Values estimated by a neural network for real and hypothetical materials (not calculations):

ML-r2SCAN, quasi-harmonic to first order gives Ga<sub>2</sub>B [I4/mcm, #140] a mean linear thermal expansion at 300 K by r2SCAN of 19.6 10⁻⁶/K.

ML-r2SCAN, quasi-harmonic to first order predicts that Be<sub>2</sub>ZrO<sub>4</sub> [I-42d, #122] has a mean linear thermal expansion at 300 K by r2SCAN of 4.7 10⁻⁶/K.

ML-r2SCAN meta-GGA predicts that BaO2 [I4/mmm] has a mean linear thermal expansion at 300 K of 23.0 ppm/K.

ML-r2SCAN, quasi-harmonic to first order predicts that HfGe53 [F-43m] has a mean linear thermal expansion at 300 K by r2SCAN of 6.4 10⁻⁶/K.